Machine-learning estimates for possibly hypothetical materials.

| Formula | Space group | Functional | CBM effective mass [m₀] |
|---|---|---|---|
| monoclinic Ca2WO5 | P2_1/c, monoclinic | ML-r2SCAN meta-GGA | 2.32 |
| orthorhombic Mn2Nb7NO22 | Fmm2, orthorhombic | ML-r2SCAN+U | 2.32 |
| triclinic Te12H16N6O10 | P-1, triclinic | ML-r2SCAN+rVV10 | 1.28 |
| triclinic CsPb2ZrCl8 | P-1, triclinic | ML-r2SCAN+U+rVV10 | 4.5 |
| orthorhombic MgZnReTeF12 | Ama2, orthorhombic | ML-r2SCAN meta-GGA | 16.4 |
| rhombohedral Dy13C2S8F15 | R-3m, rhombohedral | ML-r2SCAN+rVV10 | 1.04 |
| Tl2InBr5 | I4mm | ML-r2SCAN+rVV10 | 0.64 |
| monoclinic Li5P5Ir6PdO25 | C2/c, monoclinic | ML-r2SCAN meta-GGA | 6.8 |
| trigonal Rb3CaNi2F9 | P-3m1, trigonal | ML-r2SCAN+U | 21.3 |
| orthorhombic C4H6AgN3S5 | Pnma, orthorhombic | ML-r2SCAN+rVV10 | 3.4 |
| monoclinic Li5CuS3 | C2/c, monoclinic | ML-r2SCAN meta-GGA | 0.45 |
| monoclinic AgY(SO4)2 | C2/m, monoclinic | ML-r2SCAN meta-GGA | 0.72 |